| Crystal | Space group | Functional | Result |
|---|---|---|---|
| NiMn3Sc2 | C2/m, no. 12 | ML-r²SCAN | C66 52.5 GPa |
| ZnCo4Ni2Ge | R-3m, no. 166 | ML-r²SCAN | spin polarisation at the Fermi level -45 % |
| V2SbAs3O10 | Cmc21, no. 36 | ML-r2SCAN+U | estimated E_g (direct) 1.86 eV |
| Bi8Y6Sr | Fm-3m, no. 225 | ML-r²SCAN | V/N 33.6 Å³ per atom |
| ZnCu2MgCa2 | Ibam, no. 72 | ML-r²SCAN | σ_abs/V for a small spherical nanoparticle in water at λ = 400–700 nm 28.9 μm²/μm³ |
| CsErHgSe3 | Cmcm | ML-r2SCAN+rVV10 and r2SCAN | average longitudinal optical (LO) phonon energy 18.5 meV |
| KSnP | P63mc | ML-r2SCAN+rVV10 and r2SCAN | highest piezoelectric harvester figure of merit 0.37 GPa |
| AuPt3Ba8 | R-3m, no. 166 | ML-r2SCAN+rVV10 | σ_abs/V for a small spherical nanoparticle in water at λ = 700–1350 nm 9.7 μm²/μm³ |
| Y5V3SO16 | Cm | ML-r2SCAN and r2SCAN+rVV10 | R (below E_g) 0.113 |
| ThNCl | R-3m, no. 166 | ML-r2SCAN+D4 | net spin moment 0.000 μB/atom |
| Sc32Si16Sb8TeSe7 | Cmmm, no. 65 | ML-r²SCAN | mean imaginary dielectric constant ε₂ due to interband transitions at wavelengths of 800 to 2500 nm 18.9 |
| CrLu2SbO8 | Cmmm, no. 65 | ML-r2SCAN+U | estimated band gap volume deformation potential -1.51 eV |
| TaS3 | C2/m, no. 12 | ML-r2SCAN+rVV10 | mean imaginary dielectric constant ε₂ due to interband transitions at wavelengths of 800 to 2500 nm 4.0 |
| Rh2Pt4Sm | I4/mcm, no. 140 | ML-r²SCAN | transverse contraction ratio 0.333 |
| Mg2SrBa5Ge4O16 | P2/c, no. 13 | ML-PBE0 | net spin moment 0.000 μB/atom |
| CrLi4O5 | C2/c, no. 15 | ML-r2SCAN + spin-orbit coupling | VB spin splitting 0.00 meV |